# Output of a DFT surrogate for materials that may not exist (not calculations)

monoclinic Hg₂As₃I (space group No. 15) by ML-r2SCAN+rVV10 => P-wave velocity V_P 3.0 km s⁻¹
monoclinic MgAuF₆ (space group No. 15) by ML-r2SCAN => P-wave velocity V_P 3.7 km s⁻¹
rhombohedral BMo₆Te₈ (space group No. 148) by ML-r2SCAN => P-wave velocity V_P 3.1 km s⁻¹
orthorhombic Y₂Zr₆O₁₅ (space group No. 38) by ML-r2SCAN => P-wave velocity V_P 7.3 km s⁻¹